Estimates, from a fitted model

Columns: ML-estimated refractive index; ML-estimated enthalpy of formation [eV atom⁻¹]
ScClO: 1.9, -3.3
Sn₉F₂₆: 1.6, -2.5
FeNaRb₃Cl₆: 1.6, -1.9
Sn₃SeS₄: 3.1, -0.50
trigonal TiS₁.₈O₀.₂ [P3₂21]: 3.5, -1.6
GaTiKO₄: 1.7, -2.7
Mn₂CBr₂O₃: 1.8, -1.5
BiHSO₅: 1.9, -1.4
GaHfRbO₄: 1.8, -2.9
Mo₂SrNa₂O₈: 1.8, -2.4
SeH₈I₆N₂: 2.2, -0.20
CuSr₂Tl₂O₆: 2.5, -1.7
CsNiH₂C₃O₇: 1.6, -1.4
ZnFe₂Sr₂As₂O₂: 3.3, -1.5
Sn₂CdF₆: 1.7, -2.3
CaLi₂F₄: 1.4, -3.7